Machine-learned estimates follow: all values approximate what the named method would give, and none is a calculation or measurement. Some random noise has been added.

Evaluating the segregation energy for Sb occupying one Si site at the interface that Si(111) forms with WP2 (remark: an idealized interface) with ML-predicted DFT-r2SCAN gives -0.35 eV.
We consider Cu(001) on B-terminated TaB2(0001) (aluminium diboride type) with Ti at a coverage of 0.55 ML between them (remark: this method has passed no lab check, and failed one on pairs that react), for which the ML-predicted r²SCAN+rVV10 relaxed film-substrate work of separation is 3.58 J/m^2.
For a system consisting of an overlayer of Cr(110) on TiO2(100) (rutile structure) with 7.4e14 F atoms per square centimetre at the buried interface (remark: not checked against measurements), the ML-predicted DFT-r2SCAN work of separation is 1.5 J/m^2.
Next is a single vanadium interstitial at the interface that Si(100) forms with Ta (remark: an idealized interface), where ML-predicted DFT-r2SCAN puts the segregation energy (minimum dopant energy over interface sites minus its energy within the semiconductor) at -2.5 eV.
Modelling Ru(0001) on GeO2(0001) (quartz structure) with Mg at a coverage of 0.15 ML where the two meet (remark: not checked against measurements) with ML-predicted DFT-r2SCAN, one finds that the work of separation is about 0.7 J/m^2.
Property: relaxed work of separation (impurity left on the energetically preferred surface); system: an interface holding H impurities at 1.3e15 cm⁻² between Cr(110) and Ta-terminated TaN(0001) (tungsten carbide structure) (remark: this method has passed no lab check, and failed one on pairs that react); ML-predicted r²SCAN+rVV10 value: 2.9 J/m^2.
In ML-predicted DFT-HSE06, the sequential binding energy (energy with which the preformed neutral cluster holds one further neutral interstitial) associated with a single SnV defect in diamond-cubic Ge (Fd-3m) with the C interstitial attached is 4.4 eV.
Q: What is the ML-predicted r²SCAN+rVV10 film-substrate work of separation (including relaxation, with the impurity remaining on the surface where it is more stable) for an overlayer of Rh(001) on SiC(10-10) (4H structure) with 7.5e14 O atoms per square centimetre at the buried interface (remark: this method failed its lab check)? A: about 2.32 J/m^2.
ML-predicted DFT-HSE06 puts the binding energy E$_b$ (neutral pair from neutral constituents, energy cost of separating the pair) for a pair made of an Al interstitial defect and a missing N atom (Al$_\text{i}$–v$_\text{N}$) in h-BN (P6$_3$/mmc, no. 194) at about 4.43 eV.
Modelling a layer of Ir(001) on a substrate of Na2O(111) (antifluorite type) with H at an areal density of 11.5 nm^-2 sandwiched between them (remark: this method failed a lab check: a work of adhesion's change between two substrates) with ML-predicted r²SCAN+rVV10, one finds that the work of separation (relaxed, with the impurity staying on whichever surface gives the lower energy) is 1.0 J/m^2.
For reference, the ML-predicted DFT-HSE06 binding energy Eb (positive if bound) for neutral pair from neutral constituents for a F–H defect pair (F_Ge–H_i) in zinc blende SiGe (atomically ordered alloy) is 2.3 eV.
With exchange and correlation described by ML-predicted DFT-r2SCAN, the minimum segregation energy (interface minus semiconductor interior, at the most favourable site) for a single Fe interstitial at the interface of Ti2Pd on Ge(110) (remark: an idealized interface) is -4.03 eV.
With exchange and correlation described by ML-predicted DFT-HSE06, the binding energy of the complex (neutral defects, positive = bound) for the Au_i–Ge_Zn pair in ZnSe is 2.2 eV.
ML-predicted DFT-r2SCAN | Co at an interstitial site at the buried interface of WB-covered Si(100) (remark: an idealized interface) | segregation energy (final minus initial energy as the dopant leaves the semiconductor interior for the best interface site) | -2.0 eV
The ML-predicted DFT-HSE06 result for the Eb (isolated defects minus complex) for neutral defects of the Sb-N pair (Sb_{O}–N_{i}) in A-lanthanum oxide is 1.7 eV.
With ML-predicted DFT-HSE06, the binding energy of the complex for neutral pair from neutral constituents (positive means attraction) for the O vacancy complexed with a vanadium interstitial defect in corundum (Al<sub>2</sub>O<sub>3</sub>) is 3.65 eV.
The short answer is that the ML-predicted DFT-r2SCAN dopant segregation energy (positive if the dopant prefers the semiconductor interior to every interface site) for one H atom in an interstitial position at the junction of CoSi2 and Ge(100) (remark: an idealized interface) is -1.79 eV.
